Note: every value here is a machine-learned estimate of the named method's result; none was calculated or measured. Some random noise has been added.

With the surrogate HSE06 functional, the cluster binding energy (isolated neutral vacancy and dopants minus the neutral cluster) for a vacancy with one Sb and two C on neighbouring lattice sites in germanium works out to 2.1 eV.
Q: What is the surrogate HSE06 binding energy (cost of moving the two defects far apart, all species neutral) for a defect pair in SiGe with substitutional In on the Ge site next to the Mn-on-Si substitution? A: 0.5 eV.
For the 1NN complex of Re substituting for Ge with the Ti interstitial in Ge (Fd-3m), surrogate HSE06 gives the pair binding energy (energy of the isolated neutral defects minus that of the neutral pair) as 2.48 eV.
Using surrogate HSE06, we find that the neutral-pair binding energy (positive when the pair is more stable than its separate neutral parts) for Mg occupying one Si site directly beside Ga on the Si sublattice in SiGe is 0.60 eV.
The surrogate HSE06 value of the neutral-state binding energy for silicon containing Ag substituting for Si and substitutional Cl as nearest neighbours is 2.4 eV.
Our surrogate HSE06 estimate of the pair binding energy (neutral charge states, negative if unbound) for Re on the Ge sublattice paired with the Br_Si substitutional defect at nearest-neighbour distance in SiGe, ordered as zinc blende (the real alloy is random) is 1.7 eV.
The surrogate HSE06 number for the pairwise binding energy of the first-neighbour pair formed by Be on the Si sublattice and Co at an interstitial site in SiGe (remark: all defects neutral) is 1.59 eV.
For SiGe (F-43m) containing Ga occupying one Si site and C at a site normally held by Si as nearest neighbours (remark: all defects neutral), the defect-pair binding energy expected from surrogate HSE06 is 0.00 eV.
For the B interstitial and the Sr-on-Ge substitution on neighbouring sites in Ge, the surrogate HSE06 pairing energy (isolated neutral defects minus neutral pair, positive if bound) is about 2.8 eV.
Entry for a defect pair in SiGe, ordered as zinc blende (the real alloy is random) with a single Ru atom replacing Si next to substitutional C on the Ge site: surrogate HSE06 defect binding energy (pair and separate parts all uncharged, positive means bound) = 0.2 eV.
Method: surrogate HSE06; property: pair binding strength (energy by which the neutral pair lies below its separate neutral constituents); structure: substitutional Cr and the Zr_i defect on neighbouring sites in Si; value: 2.49 eV.
Next is one Mn atom in an interstitial position and the Sr_Ge substitutional defect on neighbouring sites in germanium, where surrogate HSE06 puts the binding energy (neutral pair relative to its separate neutral parts, positive if bound) at 1.9 eV.
According to surrogate HSE06, the pair binding strength (energy by which the neutral pair lies below its separate neutral constituents) for the 1NN complex of an extra N atom between lattice sites with Cu occupying one Si site in Si (Fd-3m) equals about 1.1 eV.
Turning to Ca substituting for Si and substitutional Ba on the Ge site in adjacent positions in the SiGe, ordered as zinc blende (the real alloy is random) lattice, the surrogate HSE06 defect binding energy (pair and separate parts all uncharged, positive means bound) amounts to 2.52 eV.
The binding energy obtained with surrogate HSE06 for the nearest-neighbour configuration of a single F interstitial and the Na-on-Ge substitution in Ge (Fd-3m) (remark: all defects neutral) is 1.7 eV.
The pairing energy (isolated neutral defects minus neutral pair, positive if bound) for the Ta_i defect with Mn substituting for Ge as its nearest neighbour in Ge, according to surrogate HSE06, is about 2.7 eV.
